| Compound | Space group | Functional | Remark | Highest optical phonon frequency at Γ [1/cm] |
|---|---|---|---|---|
| orthorhombic Fr3OI | Ima2 | ML-r²SCAN | without LO-TO splitting | 283 |